Wherever a method is named below, the value is a machine-learned estimate of what it would give, not a calculation or measurement. Some random noise has been added.

The short answer is that the ML-predicted HSE06 E_bind (positive means attraction) for neutral defects for a F–Sc defect pair (F_i–Sc_Ge) in rutile GeO2 (No. 136) is 2.3 eV.
At the ML-predicted HSE06 level, the pair binding energy (> 0 is attractive) for neutral pair from neutral constituents for a complex of a nickel-for-gallium substitution and a vanadium-for-gallium substitution in GaN is 1.4 eV.
Property: binding energy (cost of moving the two defects far apart, all species neutral); system: one Na atom adsorbed on the sheet trapped at a vacancy left by a missing Mo atom in MoS₂ monolayer; ML-predicted HSE06 value: 2.8 eV.
The value we adopt for the ML-predicted HSE06 pair binding energy (energy of the isolated neutral defects minus that of the neutral pair) of MoSe₂ monolayer with Fe at a site normally held by Mo sitting right next to O on the Se sublattice is 0.2 eV.
We report the ML-predicted HSE06 pairing energy (positive means attraction) for neutral pair from neutral constituents for the complex formed by a vanadium dopant on a La site and Co at an interstitial site in rhombohedral perovskite AlLaO₃ as 3.1 eV.
In this work, the binding energy (positive if they attract) (between neutral defects) for the Te–Cl complex (Te_F–Cl_i) in cubic CaF2 at the ML-predicted HSE06 level is about 2.1 eV.
Turning to Br at a site normally held by S next to substitutional Zr on the Mo site in MoS₂ monolayer (remark: all defects neutral), the ML-predicted HSE06 defect-pair binding energy amounts to about 2.42 eV.
In ML-predicted HSE06, the binding energy (positive if they attract) (between neutral defects) associated with a nearest-neighbor C_i–Co_i pair in cuprite Cu2O is 2.1 eV.
